Approximate values: calculated results with some random noise added.

Q: What is the approximate DFT-HSE06 energy barrier for migration within the (0 0 1) plane for interstitial Cr diffusion in GaN (3+ charge state, unpaired electrons: 3)? A: about 1.92 eV.
At the approximate DFT-HSE06 level, the energy barrier for migration within the (0 0 1) plane for interstitial N diffusion in bulk 2H-MoS2 (neutral charge state, unpaired electrons: 1) is about 2.43 eV.
In this work, the energy barrier for migration within the (0 0 1) plane for interstitial Pd diffusion in bulk 2H-MoS2 (neutral charge state) at the approximate DFT-r2SCAN level is about 0.5 eV.
Note that the approximate DFT-r2SCAN migration barrier along [0 0 1] for interstitial Be diffusion in zircon-type ZrSiO4 (2+ charge state) is 0.88 eV.
Density functional theory with approximate DFT-r2SCAN puts the migration barrier along [0 1 0] for Pt migration by the interstitial mechanism in YF3 (Pnma, orthorhombic, charge +2) at about 1.4 eV.
For the 3D migration energy barrier E_m of vacancy-mediated Re diffusion on the Ta sublattice in rock-salt TaC (remark: The lowest form has the vacancy as far from the guest as the definition allows, so they may repel, and be kept together only by the definition), approximate DFT-r2SCAN yields 4.89 eV.
Next is interstitial Si diffusion in polar orthorhombic HfO2 (4+ charge state), where approximate DFT-HSE06 puts the migration barrier along [0 0 1] at 2.33 eV.
The approximate DFT-HSE06 functional places the energy barrier for migration within the (0 0 1) plane for Cr migration by the interstitial mechanism in SiC (P63mc, 4H, charge 0) (remark: At the highest saddle the closed shell isn't the lowest electronic state; If the spin changes on the way, to 2 unpaired electrons, the barrier in r2SCAN in the smaller cell could be as low as 3.01 eV; If the spin changes on the way, to 4 unpaired electrons, the barrier in r2SCAN could be as low as 2.60 eV; If the spin changes on the way, to 4 unpaired electrons, the barrier in HSE06 could be as low as 2.50 eV) at about 3.8 eV.
Note on interstitial W diffusion in monoclinic HfO2 (2+ charge state) (remark: The program warned of excitonic_instability at the lowest form or on the highest hop, so an electronic state may not be the lowest; At the highest saddle the closed shell isn't the lowest electronic state; If the spin changes on the way, to 2 unpaired electrons, the barrier in r2SCAN could be as low as 2.65 eV; If the spin changes on the way, to 2 unpaired electrons, the barrier in HSE06 could be as low as 2.78 eV): migration barrier along [1 0 1] with approximate DFT-HSE06 is about 3.0 eV.
Approximate DFT-HSE06 | As migration by the interstitial mechanism in MoS2 (P63/mmc, bulk 2H, charge +1, unpaired electrons: 2) (remark: r2SCAN's barrier changed by -0.21 eV from the smaller supercell to the larger, so it may not be converged in the cell's size; If the spin changes on the way, to 0 unpaired electrons, the barrier in r2SCAN could be as low as 0.26 eV; If the spin changes on the way, to 0 unpaired electrons, the barrier in HSE06 could be as low as 0.18 eV) | energy barrier for migration within the (0 0 1) plane | about 0.01 eV
According to approximate DFT-r2SCAN, the energy barrier for migration within the (0 0 1) plane for interstitial Br diffusion in hexagonal BN (1+ charge state) equals 0.44 eV.
With the approximate DFT-r2SCAN functional, the energy barrier for migration within the (1 0 0) plane for interstitial Br diffusion in monoclinic HfO2 (1+ charge state) works out to about 1.83 eV.
What does approximate DFT-HSE06 give for the 3D migration energy barrier E_m of interstitial Sn diffusion in rhombohedral LaAlO3 (neutral charge state) (remark: r2SCAN's barrier changed by -0.60 eV from the smaller supercell to the larger, so it may not be converged in the cell's size)? 1.7 eV.
